Machine-learning estimates, not calculations

- R-3c Ni3C(11-23) on Pm-3m YbIn(100): estimated r²SCAN+rVV10 work of separation 3.04 J/m²
- tetragonal LaOBr(001)/hexagonal MoSe₂(0001) stack: estimated r²SCAN+rVV10 work of separation 0.22 J/m²
- Pm-3m Ba3SnO(100) on Fm-3m LaMg3(100): estimated r²SCAN+rVV10 work of separation 1.44 J/m²
- R-3m RbTmS2(0001) on I4/mmm Ca4As2O(101): estimated r²SCAN+rVV10 work of separation 0.63 J/m²
- hexagonal TiSe(101̄0)/tetragonal CuGaSe₂(110) stack: estimated r²SCAN+rVV10 (remark: this method failed a lab check: work of separation) work of separation 0.51 J/m²
- B2 HoMg(110)/cubic FeNi₃(110) stack: estimated r²SCAN+rVV10 work of separation 3.49 J/m²
- hexagonal Mg(101̄0)/hexagonal Pt₂Si₃(0001) stack: estimated r²SCAN+rVV10 work of separation 2.32 J/m²
- α-Pt₂Si(100)/orthorhombic BaNb₂O₆(021) stack: estimated r²SCAN+rVV10 (remark: this method failed a lab check: work of separation) work of separation 0.74 J/m²
- hcp Os(101̄1)/cubic ScPd₃(100) stack: estimated r²SCAN+rVV10 work of separation 4.55 J/m²
- bcc Ra(100)/SiO₂(001) [P4₁2₁2] stack: estimated r²SCAN+rVV10 (remark: this method failed a lab check: work of separation) work of separation 2.99 J/m²
- Pm-3m SrHg(100) on Pnma LaScO3(001): estimated r²SCAN+rVV10 (remark: this method failed a lab check: work of separation) work of separation 0.99 J/m²
- Pt(111)/Ni₂Si(100) (Co2Si type): estimated r²SCAN+rVV10 (remark: this method has passed no lab check, and failed one on pairs that react) work of separation 3.98 J/m²
- Pb(111)/V₂C(110) (ζ-Fe2N type): estimated r²SCAN+rVV10 (remark: this method has passed no lab check, and failed one on pairs that react) work of separation 2.24 J/m²
- Heusler Co₂FeSi(100)/orthorhombic PdF₄(100) stack: estimated r²SCAN+rVV10 (remark: this method failed a lab check: work of separation) work of separation 4.62 J/m²
- β-Ta₂N(112̄1̄)/tetragonal TiH₂(101) stack: estimated r²SCAN+rVV10 work of separation 3.3 J/m²
- monoclinic Ni₃Sn₄(100)/α-BiNbO₄(100) stack: estimated r²SCAN+rVV10 (remark: this method failed a lab check: work of separation) work of separation 1.43 J/m²
- trigonal Ni₂In₃(0001)/hexagonal Ti(101̄0) stack: estimated r²SCAN+rVV10 work of separation 3.34 J/m²
- orthorhombic Nb₂C(100)/tetragonal MoSi₂(101) stack: estimated r²SCAN+rVV10 work of separation 4.09 J/m²
- Pm-3m TlCl(100) on P21/c LaTaO4(100): estimated r²SCAN+rVV10 work of separation 0.46 J/m²
- Sr(111)/Ta₂B(101) (CuAl2 type): estimated r²SCAN+rVV10 (remark: this method has passed no lab check, and failed one on pairs that react) work of separation 2.11 J/m²
- P6322 Ni3N(10-11) on Pmmn Ag3Sn(001): estimated r²SCAN+rVV10 work of separation 2.99 J/m²
- Fm-3m NiSi2(111) on R-3m YOF(0001): estimated r²SCAN+rVV10 (remark: this method failed a lab check: work of separation) work of separation 0.39 J/m²
- P63/mmc C(0001) on Pnma Co2Si(101): estimated r²SCAN+rVV10 work of separation 0.79 J/m²
- monoclinic CaGa₄O₇(201̄)/hexagonal Li₃As(101̄0) stack: estimated r²SCAN+rVV10 work of separation 2.11 J/m²